ML-r2SCAN+rVV10 predicts that the (001) surface of MnC6H2O4N2·2H2O (P-1) (from the bulk band edges) has an ionisation energy of 5.18 eV.

ML-HSE06 gives Cs₂Be₂AsP (010) (Cm, no. 8) (from the bulk band edges) an ionisation energy of 2.86 eV.

ML-HSE06 gives the (112) surface plane of strontium niobium oxide SrNb₂O₆ (Pnma, no. 62) (from the bulk band edges) an ionisation energy of 7.55 eV.

ML-r²SCAN predicts that the (101̄2) surface plane of strontium barium oxide Sr₂BaO₃ (P3̄m1, no. 164) (from the bulk band edges) has an ionisation energy of 3.78 eV.

ML-HSE06 gives the (11-1) surface of Al2Ge2O7 (C2/c) (from the bulk band edges) an ionisation energy of 9.10 eV.

ML-r²SCAN predicts that Be₂SiO₄ (100) (I4̄2m, no. 121) (from the bulk band edges) has an ionisation energy of 9.58 eV.

ML-HSE06 predicts that LiMg₃AlGe₂P₁₀ (100) (P2₁/m, no. 11) (from the bulk band edges) has an ionisation energy of 4.94 eV.

ML-HSE06 gives Y₂SiO₆ (100) (P4₂/mnm, no. 136) (from the bulk band edges) an ionisation energy of 7.42 eV.

ML-HSE06 predicts that the (101) surface plane of thallium silver telluride TlAgTe (Pnma, no. 62) (from the bulk band edges) has an ionisation energy of 4.46 eV.

ML-HSE06 predicts that the (010) surface plane of silver aluminum oxide AgAlO₂ (Pna2₁, no. 33) (from the bulk band edges) has an ionisation energy of 7.24 eV.

ML-HSE06 predicts that the (010) surface plane of strontium bismuth scandium oxide SrBi₂Sc₄O₁₀ (P1̄, no. 2) (from the bulk band edges) has an ionisation energy of 5.56 eV.

ML-HSE06 gives the (11-20) surface of CsPb2BSe4 (R3) (from the bulk band edges) an ionisation energy of 4.73 eV.

ML-r²SCAN gives the (010) surface of SrP8N14 (Cmcm) (from the bulk band edges) an ionisation energy of 5.95 eV.

ML-HSE06 predicts that the (100) surface of C13H13BrN2O4 (P-1) (from the bulk band edges) has an ionisation energy of 6.04 eV.

ML-r²SCAN predicts that the (100) surface plane of zinc gallium selenide ZnGa₂Se₄ (I4̄, no. 82) (from the bulk band edges) has an ionisation energy of 6.70 eV.

ML-r²SCAN gives the (110) surface of B2O3 (Pna21) (from the bulk band edges) an ionisation energy of 8.62 eV.

ML-r2SCAN+U predicts that Sr₂CoGe₂S₇ (100) (P4̄2₁m, no. 113) (from the bulk band edges) has an ionisation energy of 6.13 eV.

ML-r²SCAN predicts that the (101̄2) surface plane of europium zinc arsenide EuZn₂As₂ (P3̄m1, no. 164) (from the bulk band edges) has an ionisation energy of 3.50 eV.

ML-HSE06 predicts that BaOs(PO₄)₂ (100) (C2/m, no. 12) (from the bulk band edges) has an ionisation energy of 8.07 eV.

ML-r²SCAN gives YMnScAlO₆ (101̄3) (P31m, no. 157) (from the bulk band edges) an ionisation energy of 5.27 eV.

ML-HSE06 gives the (001) surface plane of titanium tin oxide Ti₃SnO₈ (Immm, no. 71) (from the bulk band edges) an ionisation energy of 8.18 eV.

ML-r²SCAN gives CuIn₂Si₂N₅ (101̄1) (R3̄m, no. 166) (from the bulk band edges) an ionisation energy of 4.68 eV.

ML-r2SCAN+rVV10 predicts that the (111̄) surface plane of cesium mercury aluminum selenide CsHgAlSe₃ (C2/c, no. 15) (from the bulk band edges) has an ionisation energy of 5.04 eV.

ML-HSE06 gives ErCdAsO (102) (P4/nmm, no. 129) (from the bulk band edges) (remark: 4f levels left out) an ionisation energy of 4.39 eV.